- La6Ce3N10 (space group R-3m), (10-17) surface: ML-DFT-r2SCAN ionization energy 3.0 eV
- ScAlTeO6 (space group P-31c), (0001) surface: ML-r²SCAN+U ionization energy 8.4 eV
- CoNi₇La₁₆O₃₂ (space group P2/m, monoclinic), (10-2)-oriented surface: ML-r²SCAN+U+rVV10 ionization energy 4.5 eV
- K2Mg3SiP4 (space group C222), (010) surface: ML-DFT-r2SCAN ionization energy 2.4 eV
- MnCaTeO₆ (space group P312, trigonal), (0001)-oriented surface: ML-r²SCAN+U ionization energy 5.2 eV
- WZr₃N₆ (space group Cmc2₁, orthorhombic), (100)-oriented surface: ML-DFT-r2SCAN ionization energy 5.1 eV
- Al₃YN₄ (space group P-43m, cubic), (311)-oriented surface: ML-DFT-r2SCAN ionization energy 3.9 eV
- TcMoRbO₇ (space group Pmn2₁, orthorhombic), (010)-oriented surface: ML-r²SCAN+U+rVV10 ionization energy 7.2 eV
- ordered Na₀.₅Li₀.₅BiS₂ (space group Imma, orthorhombic), (110)-oriented surface: ML-r²SCAN+rVV10 ionization energy 5.1 eV
- NaGe₃SbTe₅ (space group R3m, rhombohedral), (11-20)-oriented surface: ML-r²SCAN+rVV10 ionization energy 4.9 eV
- ZrMg₃Ca₆Na₂S₁₂ (space group C2/m, monoclinic), (132)-oriented surface: ML-r²SCAN+rVV10 ionization energy 5.3 eV
- Ti₅Pb₅O₁₄ (space group P1, triclinic), (01-1)-oriented surface: ML-DFT-r2SCAN ionization energy 3.7 eV
- KMgBi (space group Pnma), (103) surface: ML-r²SCAN+rVV10 ionization energy 3.3 eV
- GaHgAgS₃ (space group Cm, monoclinic), (010)-oriented surface: ML-r²SCAN+rVV10 ionization energy 6.0 eV
- NbTi₂ScZn₂O₁₀ (space group Pbcm, orthorhombic), (102)-oriented surface: ML-DFT-r2SCAN ionization energy 6.8 eV
- phenacite-type MoLi₂O₄, (11-20)-oriented surface: ML-DFT-r2SCAN ionization energy 7.7 eV